A fitted model's guesses for possibly hypothetical materials (not calculations).

La3WSi6O18 (P3, #143), La–W antisite pair, charge: 0; ML-DFT (r2SCAN); E_f (close antisite pair) 2.41 eV
Zn2MnN2O8 (P-1); ML-HSE06, on the structure from r²SCAN+U; high-frequency dielectric constant 2.98
SiH8CN4O2 (P-1), (21-2) surface; ML-DFT (r2SCAN); surface formation energy 0.18 J/m^2
BaNb7O9(001)/NaBr(100) interface; ML-r²SCAN+rVV10 (remark: this method failed a lab check); separation work 0.58 J/m^2
Ta2FeCo3 (R-3m, #166); ML-DFT (r2SCAN); ħω_p 3.24 eV
Cu3Bi4Te8 (R3m, #160); ML-hybrid DFT (HSE06); estimated band-gap energy 0.00 eV
Y2Mn2BiIrSe3 (Pmmm, #47); ML-r²SCAN+rVV10; shear modulus of elasticity 31.7 GPa
TlCoSe3 (C2/m, #12); ML-r²SCAN+rVV10; ħω_p 0.94 eV
TaRh2O4 (Pmmn, #59); ML-DFT (r2SCAN); formation energy -1.72 eV/atom
RuAl(110) on Ta-ended Ta2N(10−11) (ε-Fe2N structure); ML-r²SCAN+rVV10 (remark: this method failed a lab check); ideal work of separation (W_sep) 4.69 J/m^2
amorphous P6Te20S74; ML-r²SCAN+rVV10 (remark: a learned potential made the glass); formation energy per atom (E_form) 0.08 eV/atom
ErBi deposited on O-terminated diamond(100); ML-DFT (r2SCAN); γ_int -4.50 J/m^2